# Surrogate-model predictions (not simulated directly)

Within ML-r²SCAN with HSE06 band edges, a cerium-on-barium substitution in barium tetragermanate-type BaSi4O9 (space group P321) (remark: further charges may be stable) is found to have a trap level Et − Ev (+/0) of 4.49 eV. A cadmium self-interstitial in CdZnSe2 (space group Cm) was studied in ML-r²SCAN+rVV10 with HSE06 band edges (remark: further charges may be stable), where its trap level Et − Ev (+/0) equals 1.77 eV.